- CaMgGeO4 (space group Pnma): ML-r²SCAN shifted to the HSE06 gap birefringence at long wavelengths 0.030
- Al2CuPt4Rh7 (space group #72): ML-r2SCAN meta-GGA (remark: probably metallic, and in good metals electrons carry most of the heat) minimum lattice thermal conductivity 1.02 W/(m K)